Estimates for ideal, clean interfaces

Ni (001)/Ti-terminated Ti₂AlN (0001) was studied in surrogate r2SCAN+rVV10 (remark: this method has passed no lab check, and failed one on pairs that react), where its work of separation equals 5.88 J/m².

the SnTe (110)/BeSiN₂ (010) interface was studied in surrogate r2SCAN+rVV10, where its work of separation equals 0.73 J/m².

Within surrogate r2SCAN+rVV10, Cd (0001)/MoB₂ (011̄2) (remark: this method has passed no lab check, and failed one on pairs that react) is found to have a work of separation of 2.13 J/m².

Cmcm BaPd(010) on Pm-3n V3Sb(100) was studied in surrogate r2SCAN+rVV10, where its work of separation equals 1.49 J/m².

Within surrogate r2SCAN+rVV10, F-43m TiPtSn(110) on Pnma PbCl2(100) is found to have a work of separation of 1.12 J/m².

Within surrogate r2SCAN+rVV10, the MoSi₂ (001)/K₂S₃ (110) interface (remark: this method failed a lab check: work of separation) is found to have a work of separation of 0.6 J/m².

Within surrogate r2SCAN+rVV10, I41/amd Sn(101) on R-3m NaErS2(0001) (remark: this method failed a lab check: work of separation) is found to have a work of separation of 0.46 J/m².

the hexagonal La (0001)/Zr₂Se (010) interface was studied in surrogate r2SCAN+rVV10, where its work of separation equals 2.24 J/m².

Within surrogate r2SCAN+rVV10, the FeNi₃ (110)/Nb₃Si₂ (100) interface is found to have a work of separation of 4.96 J/m².

the Ba₃V₂O₈ (0001)/FeP₂ (001) interface was studied in surrogate r2SCAN+rVV10, where its work of separation equals 0.97 J/m².

the MgB₂ (0001)/ZrW₂ (111) interface was studied in surrogate r2SCAN+rVV10, where its work of separation equals 7.76 J/m².

the CuAu (001)/AlAs (110) interface was studied in surrogate r2SCAN+rVV10 (remark: this method failed a lab check: work of separation), where its work of separation equals 1.89 J/m².

the MnIr (101)/PbI₂ (0001) interface was studied in surrogate r2SCAN+rVV10 (remark: this method failed a lab check: work of separation), where its work of separation equals 0.56 J/m².

the ScGe₂ (010)/Pt₂Si (100) interface was studied in surrogate r2SCAN+rVV10, where its work of separation equals 2.99 J/m².

Within surrogate r2SCAN+rVV10, the WS₂ (0001)/YScO₃ (100) interface is found to have a work of separation of 0.38 J/m².

Within surrogate r2SCAN+rVV10, Pb (001)/LaInO₃ (001) (remark: this method failed a lab check: a work of adhesion's change between two substrates) is found to have a work of separation of 0.6 J/m².

the ZrSi₂ (021)/Ir (111) interface was studied in surrogate r2SCAN+rVV10, where its work of separation equals 4.67 J/m².

Within surrogate r2SCAN+rVV10, R-3m KErTe2(0001) on F-43m ZnS(111)A is found to have a work of separation of 0.31 J/m².

Within surrogate r2SCAN+rVV10, the Ti₄O₅ (001)/Rh (100) interface is found to have a work of separation of 3.76 J/m².

C2/m NbAs2(20-1) on Fm-3m NbN(100) was studied in surrogate r2SCAN+rVV10, where its work of separation equals 1.7 J/m².

Within surrogate r2SCAN+rVV10, the SrTe (100)/Cs₂TeBr₆ (100) interface is found to have a work of separation of 0.18 J/m².

Within surrogate r2SCAN+rVV10, the TiO (201)/SrZn₂As₂ (101̄1) interface (remark: this method failed a lab check: work of separation) is found to have a work of separation of 1.69 J/m².

Within surrogate r2SCAN+rVV10, P-6m2 ZrTe(10-11) on Pm-3m TiTc(110) is found to have a work of separation of 3.05 J/m².

Within surrogate r2SCAN+rVV10, Hf(0001) on Al-ended V2AlC(0001) (211 MAX structure) (remark: this method has passed no lab check, and failed one on pairs that react) is found to have a work of separation of 3.57 J/m².